Estimated by a model fitted to DFT

When carbon incorporated on the oxygen sublattice adjacent to potassium incorporated on the tin sublattice in romarchite (SnO) is calculated with ML-estimated HSE06, the binding energy (positive if they attract) (C_O(+4) + K_Sn(-1) → C_O–K_Sn(+3)) is 1.64 eV. We ran ML-HSE06 on Au on Si's site next to Sn on Si's site in diamond cubic Si in Fd-3m and found that its binding energy (positive if they attract) (Au_Si(-1) + Sn_Si(0) → Au_Si–Sn_Si(-1)) is 0.23 eV. We ran ML-estimated HSE06 on iron incorporated on the aluminum sublattice adjacent to manganese incorporated on the aluminum sublattice in AlN (remark: shallow levels aren't counted) and found that its transition level below conduction band (+1/0) is 4.29 eV. When vacancy-mediated arsenic diffusion on the silicon sublattice in 4H-SiC in P6$_3$mc, No. 186 (1- charge state) is calculated with surrogate HSE06, the migration barrier is 4.17 eV.